Estimates for ideal, clean interfaces

| formula | theory | remark | work of separation [J m⁻²] |
|---|---|---|---|
| BaGeF6 (01-12) covered by Nb3Ge (100) | estimated r2SCAN+rVV10 | this method failed a lab check: work of separation | 1.1 |
| SnO2 (100) covered by LiC (101) | estimated r2SCAN+rVV10 | - | 0.9 |
| Te2O5 (001) covered by Ni3Se2 (01-12) | estimated r2SCAN+rVV10 | this method failed a lab check: work of separation | 0.5 |
| Fm-3m Ag(111) on Fm-3m ScB12(111) | estimated r2SCAN+rVV10 | - | 2.4 |
| GaAs (100) covered by Ir2Si (001) | estimated r2SCAN+rVV10 | this method failed a lab check: work of separation | 2.4 |
| Cmce P(010) on C2/c Y2GeO5(20-1) | estimated r2SCAN+rVV10 | - | 0.4 |
| R-3 ZnSnF6(01-12) on Pnma GdScO3(110) | estimated r2SCAN+rVV10 | - | 1.2 |
| LiC (011) covered by Nb3Sn (100) | estimated r2SCAN+rVV10 | this method failed a lab check: work of separation | 1.5 |
| YZn (111) covered by TaNi3 (010) | estimated r2SCAN+rVV10 | - | 4.1 |
| TaRu (101) covered by FeAl3Si2 (001) | estimated r2SCAN+rVV10 | - | 3.8 |
| MnO2 (100) covered by RbHoSe2 (0001) | estimated r2SCAN+rVV10 | - | 0.5 |
| Ir (111) on a rock salt-structured NbC (001) substrate | estimated r2SCAN+rVV10 | this method has passed no lab check, and failed one on pairs that react | 3.5 |
| P63/mmc Ti3AlC2(0001) on Pm-3m HfRu(111) | estimated r2SCAN+rVV10 | - | 4.6 |
| Li2Se (111) covered by Y3TaO7 (110) | estimated r2SCAN+rVV10 | - | 1 |
| Mg (10-11) covered by LaH2 (110) | estimated r2SCAN+rVV10 | - | 1.1 |
| Sr3Ti2O7 (001) covered by Pd (110) | estimated r2SCAN+rVV10 | this method failed a lab check: work of separation | 1.7 |
| Si (110) covered by Cu3VS4 (110) | estimated r2SCAN+rVV10 | - | 1.2 |
| Fe (110) on a BN (110) (zinc blende type) substrate | estimated r2SCAN+rVV10 | this method failed its lab check | 2.5 |
| 4H SiC (0001)A covered by Mg (10-10) | estimated r2SCAN+rVV10 | this method failed a lab check: work of separation | 3.1 |
| Ir (111) on a Si-terminated W5Si3-structured W5Si3 (110) substrate | estimated r2SCAN+rVV10 | this method has passed no lab check, and failed one on pairs that react | 4.3 |
| CdCl2 (0001) covered by Nb3Se4 (10-10) | estimated r2SCAN+rVV10 | this method failed a lab check: work of separation | 0.5 |
| InP (100) covered by Ti2C (100) | estimated r2SCAN+rVV10 | this method failed a lab check: work of separation | 3.1 |
| Ru (0001) covered by Hf (10-11) | estimated r2SCAN+rVV10 | - | 5.1 |
| AlN (0001)B covered by Zr (0001) | estimated r2SCAN+rVV10 | this method failed a lab check: work of separation | 4 |
| CrB (010) covered by Fe3Al (111) | estimated r2SCAN+rVV10 | - | 5.7 |
| Cu2GeSe3 (010) covered by AlGaAs2 (100) [zincblende (110)] | estimated r2SCAN+rVV10 | - | 1.6 |
| MgAl2O4 (100) covered by Ge (100) | estimated r2SCAN+rVV10 | - | 1.5 |
| Ca2SnO4 (010) covered by TaP (103) | estimated r2SCAN+rVV10 | this method failed a lab check: work of separation | 1.5 |
| CuZn (110) on a rhombohedral perovskite-structured LaAlO3 (10−10) substrate | estimated r2SCAN+rVV10 | this method failed a lab check: a work of adhesion's change between two substrates | 0.8 |
| Pd2B (110) covered by CuTe (001) | estimated r2SCAN+rVV10 | - | 1 |
| Nb3Au (100) covered by Na (100) | estimated r2SCAN+rVV10 | - | 1.4 |
| Pb (111) on a scheelite-structured LiYF4 (112) substrate | estimated r2SCAN+rVV10 | this method failed a lab check: a work of adhesion's change between two substrates | 0.3 |